Rough figures, taken from calculations and perturbed at random

[approximate HSE06] monoclinic HfO2 in P21/c, F-on-O substitution directly beside substitutional La on the Hf site: thermodynamic charge transition level (+1/0) from the valence band = 0.26 eV
[approximate HSE06] alpha-Al2O3, C_Al substitutional defect directly beside a single Zr atom replacing Al (remark: C_Al–Zr_Al(-3) has rearranged away from the named sites; the host may rearrange around C_Al–Zr_Al(-3); C_Al–Zr_Al(-4) has rearranged away from the named sites; the host may rearrange around C_Al–Zr_Al(-4)): -3/-4 thermodynamic level (from VBM) = 5.46 eV
[approximate HSE06] wurtzite GaN, O substituting for N directly beside the Mn-on-Ga substitution: binding energy associated with Mn_Ga(+1) + O_N(+1) → Mn_Ga–O_N(+2) = -0.15 eV
[approximate HSE06] 4H-SiC in P63mc, complex of Be at a Si site and an extra, interstitial H atom: binding energy (positive if they attract) (Be_Si(-2) + H_i(+1) → Be_Si–H_i(-1)) = 2.23 eV
[approximate HSE06] β-Si3N4 in P63/m, titanium at a silicon site next to a V_N vacancy: transition level above valence band (-2/-3) = 5.56 eV
[approximate HSE06] Si-I, Bi_Si-Pt_Si pair: binding energy of the pair in charge state 0 = 0.13 eV
[approximate HSE06] low quartz (SiO2), N on O's site next to N on O's site (remark: the host may rearrange around N_O–N_O(+2)): (+2/+1) level measured from the valence band maximum = 1.25 eV